ML estimates for known or invented materials (not simulated directly):

According to ML-r2SCAN meta-GGA, Ca4Ta3 (space group Immm) has an average linear thermal expansivity at T = 300 K of 13.6 ppm/K.

According to ML-r²SCAN, quasi-harmonic to first order, ZnGe (space group I41/amd) has an average linear CTE at 300 K (r2SCAN) of 19.4 ppm/K.

At the ML-r²SCAN, quasi-harmonic to first order level, CuSnOS (space group P4/nmm) shows an average linear CTE at 300 K (r2SCAN) of 20.0 ppm/K.

According to ML-r²SCAN, quasi-harmonic to first order, W3Al2N6 (space group P6322) has an average linear CTE at 300 K (r2SCAN) of 4.6 ppm/K.

At the ML-r2SCAN meta-GGA level, Dy2Mn3Co7 (space group P-6m2) shows an average linear thermal expansivity at T = 300 K of 12.2 ppm/K.

At the ML-r²SCAN, quasi-harmonic to first order level, IrPd2 (space group Fd-3m) shows an average linear CTE at 300 K (r2SCAN) of 10.0 ppm/K.

At the ML-r²SCAN+U level, AlCoO3 (space group R32) shows an average linear thermal expansivity at T = 300 K of 5.3 ppm/K.

According to ML-r²SCAN, quasi-harmonic to first order, Co3Ge (space group I4/mmm) has an average linear CTE at 300 K (r2SCAN) of 13.3 ppm/K.